Estimates from a network trained on simulations (not calculations)

With ML-r2SCAN with HSE06 band edges, we obtain for Eu on Hg's site in Cu2HgSiSe4 in Pmn21 (remark: further charges may be stable) a donor level (+/0) above Ev of 0.33 eV.

Calculations on Li2AcGdS2O2 in R3m with ML-r2SCAN+U yield a direction-averaged coefficient of linear thermal expansion (CLTE) at 300 K of 12.8 ppm/K.

With ML-HSE06, we obtain for Sc on Ba's site in BaScCuTe3 in Cmcm (remark: further charges may be stable) a donor level (+/0) above Ev of 0.83 eV.

With ML-r2SCAN, we obtain for Sr₃Ag₄Au₃ in P2₁/m a predicted band gap of 0.00 eV.

Calculations on the (10-1) surface of C26H40P2 in P-1 (from the bulk band edges) with ML-r2SCAN yield an ionization energy of 4.73 eV.

With ML-r2SCAN+rVV10, we obtain for the (310) face of Th₄PdGe₃ in Pm3̄m a specific surface energy of 1.40 J/m².

Calculations on ordered Cs₀.₅Na₀.₅Ge in P2₁/c with ML-r2SCAN (remark: without LO-TO splitting) yield a highest phonon wavenumber at q = 0 (without LO–TO splitting) of 268 1/cm.

With ML-r2SCAN+rVV10, we obtain for cubic MgS(100) with an orthorhombic Sr₂GeSe₄(100) overlayer, fit 2 (remark: this method failed a lab check) a W_sep of 0.38 J/m².

With ML-r2SCAN+rVV10, we obtain for Os(0001) in contact with LiCl(001) (rock salt structure) (remark: this method failed a lab check) a W_sep of 0.46 J/m².

With ML-r2SCAN, we obtain for RaTe in P63mc (at 300 K) an isotopically pure lattice thermal conductivity of 2.61 W/(m·K).

With ML-r2SCAN, we obtain for LaMgGe₂ in Cmmm a predicted band gap of 0.00 eV.

With ML-r2SCAN+U, we obtain for Pt₂VO₆ in P4₂/mnm (at 300 K) an isotopically pure lattice thermal conductivity of 42 W/(m·K).

With ML-r2SCAN with hybrid band edges, we obtain for amorphous Ge0.7Nb0.3O2.15 on 4H-SiC (remark: a learned potential made the glass; this method failed a lab check) a conduction-edge offset (Ge₀.₇Nb₀.₃O₂.₁₅ relative to 4H-SiC) of 0.41 eV.

With ML-r2SCAN, we obtain for Ti₆TaBi in Amm2 a plasma energy ħω_p (r2SCAN) of 1.84 eV.

Calculations on a neutral gallium monovacancy (VGa) in Ba₅Ga₉ in R3̄m (Ga-rich) with ML-r2SCAN yield a ΔEf of 1.04 eV.

Calculations on monolayer α-In2Se3 (tetrahedral In down) on Pd(111) with ML-r2SCAN+rVV10 yield a rigid work of separation of 1.19 J/m².

Calculations on glassy Al₀.₄₇Mg₀.₄Si₀.₀₉Ti₀.₀₄O₁.₃₇ with an ML model of a learned potential yield a mass density of 2.84 g/cc.

Calculations on ordered Mg₂.₈₇₅Hg₀.₁₂₅N₂ in P1 with ML-r2SCAN yield a G of 73 GPa.

Calculations on MgS₂O₅ in P1̄ with ML-r2SCAN yield a static dielectric constant of 5.58.

Calculations on BaTiTeO₆ in P3̄1c with ML-r2SCAN yield a clamped-ion permittivity ε∞ computed with the r2SCAN functional of 3.67.

With ML-HSEsol, we obtain for Cs₁₆Li₈Sb₇IBr₄₈ in I4/m an enthalpy of formation of -1.41 eV/atom.

With ML-r2SCAN, we obtain for CaTaS₃ in C2/c a bulk modulus B0 of 61 GPa.

With ML-r2SCAN+rVV10 with HSE06 band edges, we obtain for SiO₂(101) (I4̄2d)/orthorhombic LaAsTe(100) a VBO (SiO₂ − LaAsTe) of -5.22 eV.

Calculations on the (001) face of Sr₇Dy₁₄SiTe₃₁ in P1̄ with an ML model of the study of adsorption in HSE06 (starting from r2SCAN+rVV10's structures) yield a S adsorption energy (HSE06) of -0.55 eV.

Calculations on P4/nmm HfSiS(001) on I4/mmm Na3PaF8(001) with ML-r2SCAN+rVV10 with HSE06 band edges (remark: this method failed a lab check) yield an n-type barrier height of 3.15 eV.

Calculations on ZrRu₂ on top of AlP(001) with ML-r2SCAN with HSE06 band edges (remark: this method failed a lab check) yield an n-type barrier height of 0.52 eV.

Calculations on ErPdZn in P6̄2m with ML-r2SCAN yield a bulk modulus B0 of 101 GPa.

With ML-r2SCAN with HSE06 band edges, we obtain for ErSi on top of c-BN(110) (remark: this method failed a lab check; 4f levels left out) an n-type barrier height of 2.78 eV.

With ML-r2SCAN, we obtain for K₂Si₃P₂H₈ in I4/m a hole effective mass mh* of 1.77 m₀.

With ML-r2SCAN, we obtain for Rh₄Zr₅Fe in P1 a G of 41.6 GPa.

With ML-r2SCAN, we obtain for a pair of Si_Th and Th_Si antisite defects in ThSiS in I4/mmm (charge: 0) a close anti-site pair energy of 5.59 eV.

With ML-r2SCAN+U and HSE06, we obtain for YCu₂ScO₄ in R3̄m a high-frequency dielectric constant of 4.43.